Surrogate-model predictions

1. ZrNi3(0001)/Au(110): surrogate r2SCAN+rVV10 work of interfacial separation 3.16 J m-2
2. ThN(100)/Ta4AlC3(0001): surrogate r2SCAN+rVV10 work of interfacial separation 2.34 J m-2
3. Pm-3m AuZn(110) on Fm-3m LaSe(100): surrogate r2SCAN+rVV10 work of interfacial separation 1.59 J m-2
4. TlInTe2(100)/La2SiO5(010): surrogate r2SCAN+rVV10 work of interfacial separation 0.48 J m-2
5. LaMg(100)/RbLaS2(10-14): surrogate r2SCAN+rVV10 (remark: this method failed a lab check: work of separation) work of interfacial separation 0.77 J m-2
6. Hf3Te2(001)/LiC(011): surrogate r2SCAN+rVV10 (remark: this method failed a lab check: work of separation) work of interfacial separation 0.33 J m-2
7. I41/amd YSi2(103) on P4/mmm TiAl(101): surrogate r2SCAN+rVV10 work of interfacial separation 2.44 J m-2
8. Ni2Si(101)/YbPd(110): surrogate r2SCAN+rVV10 work of interfacial separation 2.84 J m-2
9. FeSn(10-10)/Nb2Se3(10-1): surrogate r2SCAN+rVV10 work of interfacial separation 0.86 J m-2
10. tetragonal YSi2(103)/SmSF(001): surrogate r2SCAN+rVV10 (remark: this method failed a lab check: work of separation) work of interfacial separation 0.83 J m-2
11. Zn(0001) bonded to PbWO4(101) (scheelite structure): surrogate r2SCAN+rVV10 (remark: this method failed a lab check: a work of adhesion's change between two substrates) work of separation (WoS) 0.45 J m-2
12. Ag(110)/K2S3(100): surrogate r2SCAN+rVV10 (remark: this method failed a lab check: work of separation) work of interfacial separation 0.69 J m-2
13. Ni3Se2(11-20)/Zr2Se(110): surrogate r2SCAN+rVV10 work of interfacial separation 3.49 J m-2
14. Gd2BiO2(101)/NbTe2(10-1): surrogate r2SCAN+rVV10 work of interfacial separation 0.57 J m-2
15. Sr2GeSe4(100)/Rb3AuO(110): surrogate r2SCAN+rVV10 work of interfacial separation 0.86 J m-2
16. Ge2Sb2Te5(0001)/SrCuAs(11-20): surrogate r2SCAN+rVV10 work of interfacial separation 0.68 J m-2
17. Fm-3m HoS(100) on Fd-3m HfW2(100): surrogate r2SCAN+rVV10 work of interfacial separation 2.74 J m-2
18. Be(0001) bonded to Hf-ended SrHfO3(101) (orthorhombic perovskite structure): surrogate r2SCAN+rVV10 (remark: this method failed a lab check: a work of adhesion's change between two substrates) work of separation (WoS) 1.29 J m-2
19. Ni2In3(10-10)/TlF(100): surrogate r2SCAN+rVV10 (remark: this method failed a lab check: work of separation) work of interfacial separation 0.56 J m-2
20. P42/mnm MgF2(100) on P-3m1 TiS2(0001): surrogate r2SCAN+rVV10 work of interfacial separation 0.24 J m-2
21. LaZn(110)/Ca3VN3(100): surrogate r2SCAN+rVV10 (remark: this method failed a lab check: work of separation) work of interfacial separation 1.2 J m-2
22. Pa(101)/HfSi(210): surrogate r2SCAN+rVV10 work of interfacial separation 3.07 J m-2
23. NiSb2(010)/Ru2Si(010): surrogate r2SCAN+rVV10 work of interfacial separation 2.21 J m-2
24. Ca(001) on YAlO3(001) (orthorhombic perovskite structure): surrogate r2SCAN+rVV10 (remark: this method failed a lab check: a work of adhesion's change between two substrates) work of separation (WoS) 1.18 J m-2